Surrogate-model predictions

Crystal; Functional; Remark; Result
MoN-terminated MoN (11−20) (δ-MoN type)/Sb (0001) interface; surrogate r²SCAN+rVV10; this method has passed no lab check, and failed one on pairs that react; ideal work of separation (W_sep) 1.31 J/m²
Ta5B6 (010) (Cmmm)/CdTe (111)B (F-43m) junction; surrogate r²SCAN+rVV10; this method failed a lab check: work of separation; separation work 0.99 J/m²
RuAl (110) (Pm-3m)/AlB2 (0001) (P6/mmm) junction; surrogate r²SCAN+rVV10; -; separation work 4.55 J/m²
CrB4 (001) (Pnnm)/Ca4As2O (101) (I4/mmm) junction; surrogate r²SCAN+rVV10; this method failed a lab check: work of separation; separation work 1.8 J/m²
PbBi2S4 (001) (Pnma)/CsCl (100) (Pm-3m) junction; surrogate r²SCAN+rVV10; -; separation work 0.34 J/m²
CsF (100) (Fm-3m)/LiNbO3 (11-20) (R3c) junction; surrogate r²SCAN+rVV10; -; separation work 0.61 J/m²
P4/mmm PdHg(110) on Pbcn W2C(111); surrogate r²SCAN+rVV10; -; separation work 2.84 J/m²
RuO2 (110) (P42/mnm)/MgPd (100) (Pm-3m) junction; surrogate r²SCAN+rVV10; -; separation work 3.58 J/m²
SiO2 (0001) (quartz structure)/Ce (001) interface; surrogate r²SCAN+rVV10; this method failed a lab check: a work of adhesion's change between two substrates; ideal work of separation (W_sep) 0.4 J/m²
O-terminated PdCoO2 (0001) (delafossite type)/Zn (0001) interface; surrogate r²SCAN+rVV10; this method has passed no lab check, and failed one on pairs that react; ideal work of separation (W_sep) 2.86 J/m²
Pn-3m Cu2O(110) on P-4m2 InGaAs2(112) [zincblende (110)]; surrogate r²SCAN+rVV10; -; separation work 1.35 J/m²
K (111) (Im-3m)/Ag2ZnSiS4 (010) (Pc) junction; surrogate r²SCAN+rVV10; this method failed a lab check: work of separation; separation work 0.76 J/m²
In (101) (I4/mmm)/DyCl3 (021) (Cmcm) junction; surrogate r²SCAN+rVV10; this method failed a lab check: work of separation; separation work 0.38 J/m²
Ni2Si (100) (Pnma)/TaSb2 (001) (C2/m) junction; surrogate r²SCAN+rVV10; -; separation work 3.59 J/m²
PrPt2 (110) (Fd-3m)/Na2O (110) (Fm-3m) junction; surrogate r²SCAN+rVV10; this method failed a lab check: work of separation; separation work 1.87 J/m²
CaMg2N2 (10-11) (P-3m1)/ScTaO4 (010) (P2/c) junction; surrogate r²SCAN+rVV10; -; separation work 1.21 J/m²